Surrogate-model predictions for possibly hypothetical materials (not first-principles results):

ML-HSE06+SOC run on Hg0.125Cd0.875S0.125Te0.875/Hg0.1875Cd0.8125Se0.1875Te0.8125 on InSb(110) (remark: this method failed a lab check) finished: conduction-band offset (Hg0.1875Cd0.8125Se0.1875Te0.8125 minus Hg0.125Cd0.875S0.125Te0.875) = -0.09 eV
ML-HSE06+SOC run on InP/In0.4375Al0.1875Ga0.375As0.5Sb0.5 on GaAs(001) (remark: this method failed a lab check) finished: conduction-band offset (In0.4375Al0.1875Ga0.375As0.5Sb0.5 minus InP) = 0.16 eV
ML-HSE06+SOC run on Al0.875Ga0.125As0.8125Sb0.1875/In0.4375Al0.5Ga0.0625As0.6875P0.3125 heterojunction, pseudomorphic on GaP(001) (remark: this method failed a lab check) finished: conduction-band offset (In0.4375Al0.5Ga0.0625As0.6875P0.3125 minus Al0.875Ga0.125As0.8125Sb0.1875) = 0.14 eV
ML-HSE06+SOC run on Al0.875In0.125As/In0.1875Al0.375Ga0.4375P heterojunction, pseudomorphic on Al0.5625Ga0.4375P(001) (remark: this method failed a lab check) finished: conduction-band offset (In0.1875Al0.375Ga0.4375P minus In0.125Al0.875As) = 0.22 eV
ML-HSE06+SOC run on Mg0.375Hg0.625Te/Cd0.6875Mg0.3125S0.9375Te0.0625 heterojunction, pseudomorphic on Zn0.125Cd0.875Se(001) (remark: this method failed a lab check) finished: conduction-band offset (Cd0.6875Mg0.3125S0.9375Te0.0625 minus Hg0.625Mg0.375Te) = 0.15 eV
ML-HSE06+SOC run on GaAs/Al0.4375Ga0.5625As0.8125Sb0.1875 heterojunction, pseudomorphic on GaAs(110) (remark: this method failed a lab check) finished: conduction-band offset (Al0.4375Ga0.5625As0.8125Sb0.1875 minus GaAs) = 0.26 eV
ML-HSE06+SOC run on GaSb/AlP0.1875As0.8125 heterojunction, pseudomorphic on InAs(001) (remark: this method failed a lab check) finished: conduction-band offset (AlAs0.8125P0.1875 minus GaSb) = -0.30 eV
ML-HSE06+SOC run on In0.3125Al0.6875As0.3125Sb0.6875/AlSb0.5As0.5 heterojunction, pseudomorphic on GaP0.1875Sb0.8125(001) (remark: this method failed a lab check) finished: conduction-band offset (AlAs0.5Sb0.5 minus In0.3125Al0.6875As0.3125Sb0.6875) = -0.19 eV
ML-HSE06+SOC run on Mg0.8125Cd0.1875Se/In0.8125Al0.1875As0.25P0.75 heterojunction, pseudomorphic on InP(001) (remark: this method failed a lab check) finished: conduction-band offset (In0.8125Al0.1875As0.25P0.75 minus Cd0.1875Mg0.8125Se) = -0.37 eV
ML-HSE06+SOC run on In0.5Al0.4375Ga0.0625As/In0.75Al0.25As0.75P0.25 on InP(001) (remark: this method failed a lab check) finished: conduction-band offset (In0.75Al0.25As0.75P0.25 minus In0.5Al0.4375Ga0.0625As) = -0.15 eV
ML-HSE06+SOC run on Si/Si0.90625Ge0.0625Sn0.03125 heterojunction, pseudomorphic on Ge(001) (remark: this method failed a lab check) finished: conduction-band offset (Si0.90625Ge0.0625Sn0.03125 minus Si) = 0.12 eV
ML-HSE06+SOC run on Ge0.84375Si0.15625/Ge0.0625Si0.9375 heterojunction, pseudomorphic on Si(110) (remark: this method failed a lab check) finished: conduction-band offset (Si0.9375Ge0.0625 minus Si0.15625Ge0.84375) = -0.11 eV
ML-HSE06+SOC run on InAs/In0.5Al0.5As0.5Sb0.5 heterojunction, pseudomorphic on InP(001) (remark: this method failed a lab check) finished: conduction-band offset (In0.5Al0.5As0.5Sb0.5 minus InAs) = 0.98 eV
ML-HSE06+SOC run on Ga0.5In0.5As/In0.875Ga0.125As0.4375P0.5625 heterojunction, pseudomorphic on InP(001) (remark: this method failed a lab check) finished: conduction-band offset (In0.875Ga0.125As0.4375P0.5625 minus In0.5Ga0.5As) = 0.10 eV
ML-HSE06+SOC run on In0.125Al0.4375Ga0.4375As/Al0.25Ga0.75As0.125Sb0.875 heterojunction, pseudomorphic on InP(001) (remark: this method failed a lab check) finished: conduction-band offset (Al0.25Ga0.75As0.125Sb0.875 minus In0.125Al0.4375Ga0.4375As) = 0.37 eV
ML-HSE06+SOC run on Cd0.0625Zn0.9375Te/Ga0.75Al0.25Sb heterojunction, pseudomorphic on InAs(110) (remark: this method failed a lab check) finished: conduction-band offset (Al0.25Ga0.75Sb minus Zn0.9375Cd0.0625Te) = -0.34 eV
ML-HSE06+SOC run on Hg0.25Zn0.6875Cd0.0625S0.5Se0.5/Al0.0625Ga0.9375As0.5Sb0.5 heterojunction, pseudomorphic on InP(001) (remark: this method failed a lab check) finished: conduction-band offset (Al0.0625Ga0.9375As0.5Sb0.5 minus Hg0.25Zn0.6875Cd0.0625S0.5Se0.5) = 0.40 eV
ML-HSE06+SOC run on Al0.6875In0.3125P/GaAs heterojunction, pseudomorphic on Ge(110) (remark: this method failed a lab check) finished: conduction-band offset (GaAs minus In0.3125Al0.6875P) = -0.05 eV
ML-HSE06+SOC run on GaP0.1875Sb0.8125/InAs0.5625P0.4375 on GaSb(001) (remark: this method failed a lab check) finished: conduction-band offset (InAs0.5625P0.4375 minus GaP0.1875Sb0.8125) = -0.50 eV
ML-HSE06+SOC run on Ga0.1875In0.8125As/Ga0.125In0.875P heterojunction, pseudomorphic on In0.81Al0.19As(001) (remark: this method failed a lab check) finished: conduction-band offset (In0.875Ga0.125P minus In0.8125Ga0.1875As) = 0.46 eV
ML-HSE06+SOC run on In0.75Al0.25As0.1875P0.8125/AlP on InP(110) (remark: this method failed a lab check) finished: conduction-band offset (AlP minus In0.75Al0.25As0.1875P0.8125) = -0.16 eV
ML-HSE06+SOC run on Al0.875Ga0.125P/Hg0.125Mg0.875S0.9375Te0.0625 on GaAs(001) (remark: this method failed a lab check) finished: conduction-band offset (Hg0.125Mg0.875S0.9375Te0.0625 minus Al0.875Ga0.125P) = 0.10 eV
ML-HSE06+SOC run on GaP0.1875As0.8125/Mg0.375Hg0.625Se heterojunction, pseudomorphic on AlP0.5Sb0.5(110) (remark: this method failed a lab check) finished: conduction-band offset (Hg0.625Mg0.375Se minus GaAs0.8125P0.1875) = -0.49 eV
ML-HSE06+SOC run on Cd0.6875Zn0.3125Se/Hg0.125Cd0.3125Mg0.5625Se heterojunction, pseudomorphic on InP(001) (remark: this method failed a lab check) finished: conduction-band offset (Hg0.125Cd0.3125Mg0.5625Se minus Zn0.3125Cd0.6875Se) = 0.25 eV